Surrogate-model predictions

Pt3Te4(0001) [R-3m]/V3Ge(111) [Pm-3n] was studied in ML-predicted r2SCAN+rVV10, where its interface separation energy equals 2.6 J/m2.

V2O5(001) [P21/m]/Ga2O3(01-12) [R-3c] was studied in ML-predicted r2SCAN+rVV10, where its interface separation energy equals 0.23 J/m2.